Estimates for ideal, clean interfaces

ML-estimated r2SCAN+rVV10 predicts that NbSe2(0001) (P63/mmc) on top of Ti2C(110) (Fd-3m) has a work of separation of 2.7 J/m^2. ML-estimated r2SCAN+rVV10 gives NiAs(10-11) (P63/mmc) on top of TiSi2(021) (Cmcm) a work of separation of 2.5 J/m^2. ML-estimated r2SCAN+rVV10 predicts that ZnTe(111)A (F-43m) on top of BaTe2(100) (I4/mcm) has a work of separation of 0.6 J/m^2. ML-estimated r2SCAN+rVV10 gives ScB2(10-11) (P6/mmm) on top of CoAl(110) (Pm-3m) a work of separation of 3.7 J/m^2. ML-estimated r2SCAN+rVV10 predicts that LaCu2(10-11) (P6/mmm) on top of Nb4AlC3(0001) (P63/mmc) has a work of separation of 3 J/m^2. ML-estimated r2SCAN+rVV10 predicts that Ag(111)/Co-terminated FeSi-structured CoSi(111) (remark: this method has passed no lab check, and failed one on pairs that react) has a work of separation of 2.1 J/m^2. ML-estimated r2SCAN+rVV10 predicts that Cu(111)/MgB-terminated aluminium diboride-structured MgB2(10−14) (remark: this method has passed no lab check, and failed one on pairs that react) has a work of separation of 2.6 J/m^2. ML-estimated r2SCAN+rVV10 gives Ni2In3(01-11) (P-3m1) on top of Ba2In2O5(100) (Ima2) (remark: this method failed a lab check: work of separation) a work of separation of 2.3 J/m^2.